compound, symmetry, system, theory, remark, result
monoclinic EuY17Ga5GeO36, "Cm, #8", -, ML-r²SCAN, -, predicted band gap 0.40 eV
bismuth in tantalum at 600 K, -, -, ML-r²SCAN, -, free energy of segregation to grain boundaries -0.74 eV
orthorhombic Sr2Ca14Ir3Rh21, "Pmmm, #47", -, ML-r²SCAN, -, plasma frequency 3.63 eV
orthorhombic Mg5Zn2O7, "Pmmn, #59", -, ML-r²SCAN, -, mean electron effective mass 0.36 electron masses
Hf, P63/mmc, dilute Au solute, ML-r²SCAN, -, heat of solution from its element -0.46 eV
monoclinic Au2B2SeS3, "C2, #5", -, ML-r²SCAN, -, electronic permittivity by r2SCAN 9.5
tetragonal BeSiP2, "P-4m2, #115", -, ML-r²SCAN, -, mean electron effective mass 0.32 electron masses
Sc4NbGa3, P21/m, (10-2) surface, an ML model of the study of adsorption in HSE06 (starting from r2SCAN's structures), -, adsorption energy of O by HSE06 -3.24 eV
triclinic BaGeSi3O9, "P1, #1", -, ML-r2SCAN+U, -, hole mass 4.6 m_e
"I4_1md NbP(001) on an Im-3m Mo(110) substrate, lattice match 2", -, -, ML-r2SCAN+rVV10, this method failed a lab check, work of separation 4.97 J/m²
Pd5Te2, C2/c, (111) surface, an ML model of the study of adsorption in HSE06 (starting from r2SCAN's structures), -, adsorption energy of CH3 by HSE06 1.02 eV
MoPd on amorphous ZrO2, -, -, ML-r²SCAN, a learned potential made the glass; this method failed a lab check, effective work function 4.37 eV
LaSc3N4, Cmc21, -, ML-r²SCAN, -, mean electron effective mass 0.46 electron masses
orthorhombic KNbTeO6, "Ima2, #46", -, ML-r²SCAN, -, static dielectric constant 19.9
interface between amorphous B0.7Lu0.3O1.09N0.27 and GaN, -, -, ML-r2SCAN with hybrid band edges, a learned potential made the glass; this method failed a lab check, electron barrier 3.14 eV
cubic Ba2InNbO6, "Fm-3m, #225", -, ML-r2SCANh, -, static dielectric constant 29.3
Sn3Ru electrode on amorphous SiO2, -, -, ML-r²SCAN, a learned potential made the glass; this method failed a lab check, effective work function 4.21 eV
"a-Al2O3–SiO2–Y2O3 (39.4 mol% Al2O3, 42.5 mol% SiO2, 18.1 mol% Y2O3)", -, -, ML-r²SCAN, a learned potential made the glass, formation energy -3.24 eV/atom
Ta5Pd4As4, I4/m, (231) surface, ML-r²SCAN, -, work function 4.34 eV
orthorhombic Ac4Be3O9(001), "Aem2, #39", from the bulk band edges, ML-r²SCAN, -, ionization potential 4.59 eV
orthorhombic La3In9Pd4Au2, "Pmm2, #25", -, ML-r²SCAN, -, predicted band gap 0.00 eV
hexagonal Ba2Ca2AlPd, "P6_3/mmc, #194", -, "ML-r2SCAN, quasi-harmonic to first order", -, mean linear thermal expansion at 300 K by r2SCAN 18.2 10⁻⁶/K
FeB, Cmcm, (111) surface, ML-r²SCAN, -, adsorption energy of C by r2SCAN 2.35 eV
CsKGa2O4, Pbca, -, ML-r2SCAN+rVV10, -, hole mass 9.9 m_e